Neural-network predictions.

At the ML-r²SCAN with hybrid band edges level, a film of amorphous Be0.9In0.1O1.05 on Si (remark: a learned potential made the glass; this method failed a lab check) shows a conduction band discontinuity (Be0.9In0.1O1.05 relative to Si) of 1.46 eV.
According to ML-r²SCAN with hybrid band edges, a film of amorphous NdScO3 on 4H-SiC (remark: a learned potential made the glass; this method failed a lab check; 4f levels left out) has a conduction band discontinuity (NdScO3 relative to 4H-SiC) of 0.19 eV.
At the ML-r²SCAN with hybrid band edges level, a film of amorphous InTbO3 on GaN (remark: a learned potential made the glass; this method failed a lab check; 4f levels left out) shows a conduction band discontinuity (InTbO3 relative to GaN) of -0.54 eV.
At the ML-r²SCAN with hybrid band edges level, a film of amorphous P2Hf2O9 on monolayer MoS2 (remark: a learned potential made the glass; this method failed a lab check) shows a conduction band discontinuity (P2Hf2O9 relative to MoS2) of 2.60 eV.
At the ML-r²SCAN with hybrid band edges level, a film of amorphous Ti0.9Mg0.1O1.9 on InP (remark: a learned potential made the glass; this method failed a lab check) shows a conduction band discontinuity (Ti0.9Mg0.1O1.9 relative to InP) of 1.28 eV.
At the ML-r²SCAN with hybrid band edges level, a film of amorphous Al0.9Y0.1O0.91N0.39 on monolayer MoTe2 (remark: a learned potential made the glass; this method failed a lab check) shows a conduction band discontinuity (Al0.9Y0.1O0.91N0.39 relative to MoTe2) of 1.51 eV.
According to ML-r²SCAN with hybrid band edges, a film of amorphous Zr0.6Mg0.4O1.6 on Si (remark: a learned potential made the glass; this method failed a lab check) has a conduction band discontinuity (Zr0.6Mg0.4O1.6 relative to Si) of 1.47 eV.
According to ML-r²SCAN with hybrid band edges, a film of amorphous HfN0.19Al1.71 on 4H-SiC (remark: a learned potential made the glass; this method failed a lab check) has a conduction band discontinuity (Hf1Al1.71N0.19 relative to 4H-SiC) of 0.10 eV.
According to ML-r²SCAN with hybrid band edges, a film of amorphous Sc0.7Er0.3O1.5 on InP (remark: a learned potential made the glass; this method failed a lab check; 4f levels left out) has a conduction band discontinuity (Sc0.7Er0.3O1.5 relative to InP) of 2.57 eV.
According to ML-r²SCAN with hybrid band edges, amorphous Be0.8Ti0.2O1.2 on InGaSb2 (remark: a learned potential made the glass; this method failed a lab check) has a conduction band discontinuity (Be0.8Ti0.2O1.2 relative to InGaSb2) of 2.52 eV.
According to ML-r²SCAN with hybrid band edges, amorphous Lu0.9Si0.1O1.55 on monolayer MoS2 (remark: a learned potential made the glass; this method failed a lab check) has a conduction band discontinuity (Lu0.9Si0.1O1.55 relative to MoS2) of 3.24 eV.
At the ML-r²SCAN with hybrid band edges level, a film of amorphous AlLaO3 on Ga2AsSb (remark: a learned potential made the glass; this method failed a lab check) shows a conduction band discontinuity (AlLaO3 relative to Ga2AsSb) of 2.71 eV.
According to ML-r²SCAN with hybrid band edges, a film of amorphous Sc0.8La0.2S1.5 on 4H-SiC (remark: a learned potential made the glass; this method failed a lab check) has a conduction band discontinuity (Sc0.8La0.2S1.5 relative to 4H-SiC) of 0.13 eV.
According to ML-r²SCAN with hybrid band edges, a film of amorphous Si0.6Be0.4O1.6 on Ga2AsSb (remark: a learned potential made the glass; this method failed a lab check) has a conduction band discontinuity (Si0.6Be0.4O1.6 relative to Ga2AsSb) of 4.11 eV.
According to ML-r²SCAN with hybrid band edges, a film of amorphous Al0.5Sn0.5O1.27N0.32 on GaP (remark: a learned potential made the glass; this method failed a lab check) has a conduction band discontinuity (Al0.5Sn0.5O1.27N0.32 relative to GaP) of -0.48 eV.
According to ML-r²SCAN with hybrid band edges, a film of amorphous Mg0.2Ba0.8O on 4H-SiC (remark: a learned potential made the glass; this method failed a lab check) has a conduction band discontinuity (Ba0.8Mg0.2O1 relative to 4H-SiC) of -0.24 eV.
At the ML-r²SCAN with hybrid band edges level, amorphous Si0.9Sn0.1O2 on 4H-SiC (remark: a learned potential made the glass; this method failed a lab check) shows a conduction band discontinuity (Si0.9Sn0.1O2 relative to 4H-SiC) of 1.67 eV.
According to ML-r²SCAN with hybrid band edges, a film of amorphous Si0.3Ti0.7O2 on 4H-SiC (remark: a learned potential made the glass; this method failed a lab check) has a conduction band discontinuity (Ti0.7Si0.3O2 relative to 4H-SiC) of 0.19 eV.
According to ML-r²SCAN with hybrid band edges, a film of amorphous HfO2 on monolayer WSe2 (remark: a learned potential made the glass; this method failed a lab check) has a conduction band discontinuity (HfO2 relative to WSe2) of 1.53 eV.
According to ML-r²SCAN with hybrid band edges, a film of amorphous Sc0.6Ca0.4O1.3 on GaN (remark: a learned potential made the glass; this method failed a lab check) has a conduction band discontinuity (Sc0.6Ca0.4O1.3 relative to GaN) of 1.67 eV.
At the ML-r²SCAN with hybrid band edges level, a film of amorphous Pr0.6Hf0.4O1.7 on 4H-SiC (remark: a learned potential made the glass; this method failed a lab check; 4f levels left out) shows a conduction band discontinuity (Pr0.6Hf0.4O1.7 relative to 4H-SiC) of 0.32 eV.
According to ML-r²SCAN with hybrid band edges, a film of amorphous Al0.6Ge0.4O1.7 on GaN (remark: a learned potential made the glass; this method failed a lab check) has a conduction band discontinuity (Al0.6Ge0.4O1.7 relative to GaN) of 1.88 eV.
According to ML-r²SCAN with hybrid band edges, a film of amorphous Ta0.6Mg0.4Te1.9 on 4H-SiC (remark: a learned potential made the glass; this method failed a lab check) has a conduction band discontinuity (Ta0.6Mg0.4Te1.9 relative to 4H-SiC) of 0.41 eV.
At the ML-r²SCAN with hybrid band edges level, a film of amorphous In0.6Ta0.4O1.9 on GaN (remark: a learned potential made the glass; this method failed a lab check) shows a conduction band discontinuity (In0.6Ta0.4O1.9 relative to GaN) of -0.13 eV.
At the ML-r²SCAN with hybrid band edges level, a film of amorphous Ta0.7La0.3O1.6N0.4 on GaN (remark: a learned potential made the glass; this method failed a lab check) shows a conduction band discontinuity (Ta0.7La0.3O1.6N0.4 relative to GaN) of 1.07 eV.
According to ML-r²SCAN with hybrid band edges, a film of amorphous Ti0.9Mg0.1O1.9 on 4H-SiC (remark: a learned potential made the glass; this method failed a lab check) has a conduction band discontinuity (Ti0.9Mg0.1O1.9 relative to 4H-SiC) of -0.39 eV.
At the ML-r²SCAN with hybrid band edges level, a film of amorphous Zn0.9Ti0.1O1.1 on monolayer WSe2 (remark: a learned potential made the glass; this method failed a lab check) shows a conduction band discontinuity (Zn0.9Ti0.1O1.1 relative to WSe2) of 0.01 eV.
At the ML-r²SCAN with hybrid band edges level, a film of amorphous Al0.9Ta0.1O1.6 on InGaAs2 (remark: a learned potential made the glass; this method failed a lab check) shows a conduction band discontinuity (Al0.9Ta0.1O1.6 relative to InGaAs2) of 3.17 eV.
At the ML-r²SCAN with hybrid band edges level, a film of amorphous ScBa0.19O1.71 on monolayer MoSe2 (remark: a learned potential made the glass; this method failed a lab check) shows a conduction band discontinuity (Sc1O1.71Ba0.19 relative to MoSe2) of 2.88 eV.
At the ML-r²SCAN with hybrid band edges level, a film of amorphous Zr0.4Si0.6O2 on monolayer MoTe2 (remark: a learned potential made the glass; this method failed a lab check) shows a conduction band discontinuity (Si0.6Zr0.4O2 relative to MoTe2) of 1.74 eV.
According to ML-r²SCAN with hybrid band edges, a film of amorphous Nb0.7Dy0.3O2.2 on 4H-SiC (remark: a learned potential made the glass; this method failed a lab check; 4f levels left out) has a conduction band discontinuity (Nb0.7Dy0.3O2.2 relative to 4H-SiC) of -0.25 eV.
According to ML-r²SCAN with hybrid band edges, a film of amorphous Y2Si2O7 on monolayer WSe2 (remark: a learned potential made the glass; this method failed a lab check) has a conduction band discontinuity (Y2Si2O7 relative to WSe2) of 2.14 eV.